Learned estimates of DFT results for known or invented materials (not calculations).

Calculations on amorphous Si0.75Ca0.17Al0.08Ox with ML-r²SCAN (remark: a learned potential made the glass) yield an ε(0) of 5.56.
With ML-r²SCAN, we obtain for amorphous BBiMgOx (B:Bi:Mg = 76:16:8) (remark: a learned potential made the glass) an ε(0) of 7.30.
Calculations on amorphous aluminum zirconium hafnium oxynitride (Al0.51Zr0.28Hf0.21O0.749N0.664) with ML-r²SCAN (remark: a learned potential made the glass) yield an ε(0) of 18.0.
With ML-r²SCAN, we obtain for amorphous Zr0.7Hf0.19La0.11Ox (remark: a learned potential made the glass) an ε(0) of 23.4.
Calculations on amorphous W0.53In0.32Al0.15Ox with ML-r²SCAN (remark: a learned potential made the glass) yield an ε(0) of 10.6.
With ML-r²SCAN, we obtain for amorphous La59Mg41 oxide (remark: a learned potential made the glass) an ε(0) of 21.6.
With ML-r²SCAN, we obtain for amorphous Nb72La23Ti5 oxide (remark: a learned potential made the glass) an ε(0) of 23.3.
With ML-r²SCAN, we obtain for amorphous N85La15 oxide (remark: a learned potential made the glass) an ε(0) of 8.9.